Neural-network predictions (not simulated directly).

compound, space group, system, method, remark, transition level above valence band (+1/0) [eV]
Tb3ONSe2, C2/m, C_{N}, ML-r²SCAN with HSE06 band edges, further charges may be stable; 4f levels left out, 0.89
C16H6O8Cr2, C2/m, N_{O}, ML-r²SCAN+rVV10 with HSE06 band edges, further charges may be stable, 0.12